The reference value for the ML-estimated atomic volume Ω of BeH10C24F10 [#2] is 11.1 Å³/atom.
Caption: InSb0.1P0.9 [F-43m] unit cell. ML-estimated band gap: 1.31 electronvolts.
Hint: Lu4Mn4Sn7 has an ML-estimated atomic volume of 21.6 Å³/atom.
We take the ML-estimated energy of formation of H3Sc to be -0.54 eV/at..
SbNi5As3O15 (RT): ML-estimated static relative permittivity = 9
Sample: tellurium hexafluoride (TeF6). Known ML-estimated total thermal conductivity: 6.4 W/(m K).
Typical ML-estimated incompressibility of Nd2WO2: 122 GPa
Per our discussion, Cu5Ni (#227) has an ML-estimated formation enthalpy of -0.03 eV per atom.
At room temperature, Cu2TeS3 has an ML-estimated band gap of 1.30 electron volts.
- Na3Ti2Br9 (#194): ML-estimated c-axis length ~ 1.581 nm
Yes — the room-temperature ML-estimated Young's modulus of Nb2PtC is 223 GPa.
For MgPdPt0.6Rh1.4O6, the room-temperature ML-estimated energy gap is 1.4 eV.
Rb6Gd9Ti3Mo4Br27 is characterized by an ML-estimated atomic volume of 31 Å³.
The ML-estimated average atomic volume of FeBi2TeMo3O15 has a value of 14.2 Å^3.
The ML-estimated thermal conductivity of Zn0.99Mn0.01Nd2Se4 is 0.403 W/m·K.
Here, K7TaP4 has an ML-estimated thermal conductivity κ of 1.0 W/(m K).